Values estimated by a neural network for materials that may not exist

We ran ML-r²SCAN+rVV10 with HSE06 band edges on Ga(010) on Sr-ended SrZrO3(101) (orthorhombic perovskite structure) and found that its Ec − EF at the interface is 1.42 eV.
When the anatase-type TiO2(101)–Co(0001) interface is calculated with ML-r²SCAN+rVV10 with HSE06 band edges, the Ec − EF at the interface is 0.18 eV.
When the NaTaO3(001)–Sn(100) interface is calculated with ML-r²SCAN+rVV10 with HSE06 band edges, the Ec − EF at the interface is 0.07 eV.
We ran ML-r²SCAN+rVV10 with HSE06 band edges on the KBr(110)–Al(111) interface and found that its Ec − EF at the interface is 2.16 eV.
When CuZn(110) on Si2N2O(110) (sinoite structure) is calculated with ML-r²SCAN+rVV10 with HSE06 band edges, the Ec − EF at the interface is 4.17 eV.
We ran ML-r²SCAN+rVV10 with HSE06 band edges on the Si2N2O(110)–Re(0001) interface and found that its Ec − EF at the interface is 4.09 eV.
When the LaGaO3(010)–Pd(001) interface is calculated with ML-r²SCAN+rVV10 with HSE06 band edges, the Ec − EF at the interface is 3.38 eV.
We ran ML-r²SCAN+rVV10 with HSE06 band edges on the β-gallia-type Ga2O3(010)–Na(110) interface and found that its Ec − EF at the interface is 0.58 eV.
When the SnO2(110)–Cr(110) interface is calculated with ML-r²SCAN+rVV10 with HSE06 band edges, the Ec − EF at the interface is -0.44 eV.
When the MgAl2O4(001)–CoAl(110) interface is calculated with ML-r²SCAN+rVV10 with HSE06 band edges, the Ec − EF at the interface is 3.35 eV.
When the BaO(110)–Bi(0001) interface is calculated with ML-r²SCAN+rVV10 with HSE06 band edges, the Ec − EF at the interface is 0.85 eV.
When Al(111) on ZrO2(110) (polar orthorhombic hafnia structure) is calculated with ML-r²SCAN+rVV10 with HSE06 band edges, the Ec − EF at the interface is 1.32 eV.
When the Ta2O5(100)–Ir(001) interface is calculated with ML-r²SCAN+rVV10 with HSE06 band edges, the Ec − EF at the interface is 1.53 eV.
We ran ML-r²SCAN+rVV10 with HSE06 band edges on the α-cristobalite-type SiO2(001)–Re(0001) interface and found that its Ec − EF at the interface is 3.37 eV.
We ran ML-r²SCAN+rVV10 with HSE06 band edges on the SnO2(110)–Ag(001) interface and found that its Ec − EF at the interface is -0.30 eV.
We ran ML-r²SCAN+rVV10 with HSE06 band edges on the CuAlO2(01−12)–Cd(0001) interface and found that its Ec − EF at the interface is 1.32 eV.